| crystal | symmetry | case | functional | energy of formation [eV] |
|---|---|---|---|---|
| Ba2PtIrO6 | C2/m | neutral O vacancy, O-rich | ML-r2SCAN | 2.6 |
| Ag2PdSe3 | Cmc21 | neutral Ag vacancy, Ag-rich | ML-r2SCAN | 0.7 |
| Ta2Pt3Pd3 | P4mm | neutral Pt vacancy, Pt-rich | ML-r2SCAN | 2.1 |
| GaZn4Rb4Ge3Se13 | C2/m, monoclinic | neutral selenium vacancy (VSe), under selenium-rich conditions | ML-r²SCAN+rVV10 | 0.9 |